Compound  Symmetry  System  Theory  Remark  Result
glassy Ta<sub>20.1</sub>Ge<sub>5.4</sub>Hf<sub>4.5</sub>O<sub>70</sub>  -  -  ML-r2SCAN+rVV10  a learned potential made the glass  density 7.15 g/cm³
NaGdCu2P2  P-3m1  -  ML-HSE06  -  predicted band gap 0.00 eV
a-HfSiO<sub>4</sub> covered by crystalline Mo<sub>3</sub>ZrC<sub>4</sub>, interfacial oxygen 7 nm⁻²  -  -  ML-r²SCAN  a learned potential made the glass; this method failed a lab check  effective work function 4.49 eV
triclinic Nb<sub>2</sub>Se<sub>9</sub>(001)/tetragonal MgF<sub>2</sub>(100), lattice match 2  -  -  ML-r2SCAN+rVV10  this method failed a lab check  work of separation 0.17 J/m²
glassy Pb<sub>41.5</sub>Y<sub>6.8</sub>O<sub>51.7</sub>  -  -  ML-r2SCAN with HSE06's shift  a learned potential made the glass; this method failed a lab check  predicted Tauc gap 2.60 eV
PbTiO3/Ba0.5Sr0.5TiO3 on Ba0.5Pb0.5TiO3(001)  -  -  an ML model of a dielectric-dependent hybrid with spin–orbit coupling  this method failed a lab check  hole barrier from the first layer into the second 0.81 eV
K<sub>2</sub>HgSnSe<sub>4</sub>  I-42m  -  ML-r²SCAN  -  electronic permittivity by r2SCAN 5.84
(11-20) Hf<sub>4</sub>ZnC<sub>2</sub>N surface  R-3m  -  ML-r²SCAN  -  surface energy 2.17 J/m²
Tl<sub>3</sub>SbS<sub>4</sub>  P-1  calculated at 300 K  ML-r²SCAN  -  isotopically pure lattice thermal conductivity 0.39 W/(m K)
NdAgCdZnTe<sub>4</sub>  R3m  -  ML-r2SCAN+rVV10  -  bulk modulus 46.8 GPa
Cr2Se3  C2/m  (010) surface  ML-r²SCAN  -  surface energy 0.77 J/m²
Ca<sub>3</sub>Ni<sub>6</sub>GaB<sub>2</sub>  R-3m  -  ML-r²SCAN  -  formation energy -0.36 eV per atom
rhombohedral CdCl<sub>2</sub>(0001) with a cubic Fe(111) overlayer, lattice match 2  -  -  ML-r2SCAN+rVV10 with HSE06 band edges  this method failed a lab check  electron barrier 0.16 eV
a-Al<sub>2</sub>O<sub>3</sub> covered by crystalline Zr<sub>3</sub>Mo  -  -  ML-r²SCAN  a learned potential made the glass; this method failed a lab check  effective work function 3.63 eV
Al<sub>18</sub>VCu<sub>3</sub>Sn<sub>3</sub>Ge<sub>6</sub>Te<sub>40</sub>  Pmma  -  ML-r²SCAN  -  formation energy -0.41 eV per atom
Ta<sub>5</sub>P<sub>4</sub>  I4/m  -  ML-r²SCAN  -  resistivity at 300 K 47 μΩ cm
K3NaGe2Si2  Pnma  -  ML-r²SCAN  -  formation energy -0.21 eV per atom
ZrNCl monolayer in contact with MoSi<sub>2</sub>(110)  -  -  ML-r2SCAN+rVV10  -  unrelaxed work of separation 0.40 J/m²
Hf3W on amorphous HfO2  -  -  ML-r²SCAN  a learned potential made the glass; this method failed a lab check  effective work function 3.49 eV
SrZn<sub>2</sub>N<sub>2</sub>  Pnma  -  ML-r2SCAN+rVV10  without LO-TO splitting  highest zone-center phonon frequency 572 cm⁻¹
In0.3125Al0.6875As0.625P0.375/Si0.09375Ge0.90625 on In0.2Ga0.8As(001)  -  -  ML-HSE06 with spin–orbit coupling  this method failed a lab check  electron barrier from the first layer into the second -0.27 eV
a-Al<sub>0.9</sub>Y<sub>0.1</sub>O<sub>1.5</sub> gate dielectric on 4H-SiC  -  -  ML-r2SCAN with hybrid band edges  a learned potential made the glass; this method failed a lab check  electron barrier 0.93 eV
(021) FePd<sub>2</sub>Ge<sub>3</sub> surface  Pnma  -  ML-GGA-PBEsol  -  work function 4.66 eV
CaPtBi  P4/mmm  -  ML-r²SCAN  -  resistivity at 300 K 31.6 μΩ cm
glassy Zr<sub>22.1</sub>W<sub>5.4</sub>Si<sub>4.1</sub>O<sub>68.5</sub>  -  -  ML-r²SCAN  a learned potential made the glass  static dielectric constant 17.2
Ca2Ni7HgP3  I-4m2  (116) surface  ML-r²SCAN  -  work function 3.97 eV
glassy Ti<sub>20.3</sub>Si<sub>7.3</sub>Hf<sub>5.7</sub>O<sub>66.7</sub>  -  -  ML-r2SCAN+rVV10  a learned potential made the glass  Young's modulus 108 GPa
Li<sub>2</sub>AsPS<sub>4</sub>  P1  -  ML-r2SCAN and r2SCAN+rVV10  -  electronic permittivity 5.14
L21 Co<sub>2</sub>FeAl(100)/cubic CdSe(100)  -  -  ML-r2SCAN+rVV10  this method failed a lab check  work of separation 2.15 J/m²
amorphous In34Ga33Ge18Zn15 oxide  -  -  ML-r2SCAN+rVV10  a learned potential made the glass  Young's modulus 100 GPa
(102) CHf<sub>3</sub>O<sub>8</sub> surface  P-1  from the bulk band edges  ML-r²SCAN  -  ionization potential 7.03 eV
BeCdSn2As4  I-4  Al on Sn's site  ML-r2SCAN+rVV10 with HSE06 band edges  further charges may be stable  transition level above valence band (0/-1) 0.01 eV